Estimates, from a fitted model

# ML-estimated band gap [eV]; ML-estimated formation enthalpy [eV/atom]; ML-estimated bulk modulus [GPa]; ML-estimated Debye temperature [K]
VNaRb₂I₆ (Fm3̄m, No. 225) 1.6, -1.25, 13.9, 112
InNa₂P₄Se₁₀ 2.1, -0.45, 21.1, 172
Al0.85Ga0.15As0.29Sb0.71 1.5, -0.35, 61, 309
BiCl0.97Br0.03O 3.3, -1.35, 54, 201
Cu₂TeCl₆ 2.3, -0.72, 21.9, 182
AgZn₂N₂ 1.2, 0.14, 114, 332
PtSe 0.76, -0.32, 104, 192
Cu1.95ZnGe0.37Si0.64Se1.6S2.4 2.2, -0.58, 81, 309
Bi0.99Y0.01OI 1.8, -0.99, 36.0, 146
Cs₀.₈K₀.₂F 9.6, -2.88, 26.4, 190
Na₁.₇Li₀.₃WO₄ (Fd3̄m, No. 227) 5.0, -2.30, 53, 361
Ga₁.₁₀₀₆Cu₀.₈₉₂Sn₄.₄₀₂₄Se₇.₆₀₅ 0.9, -0.46, 39.1, 194
Na₃Ti₀.₀₈Si₀.₉₂Te₃ 2.0, -0.82, 18.2, 167
Si4Sn 0.79, 0.02, 82, 441
Zn₀.₉₈Cu₀.₀₂O 3.2, -1.79, 141, 419
Zn₀.₂Pd₀.₈MoO₄ 1.6, -1.59, 68, 310
BiOCl0.29Br0.71 2.8, -1.26, 46.4, 177
Al₀.₅Fe₀.₅O₂H 2.7, -2.00, 148, 720
ordered Cs₀.₅K₀.₅PSe₄ 2.3, -0.56, 13.4, 146
HfLi₂BaSe₄ (I4̄2m, No. 121) 2.6, -1.68, 32.7, 189
Fe₂As₃I 0.39, -0.27, 93, 383
Ta₄Rb₂O₁₁ 3.9, -2.97, 120, 351
Ag₂Eu₃Si₂O₈ 2.4, -2.75, 94, 329
RbK₄NF₂ 2.0, -1.39, 21.1, 218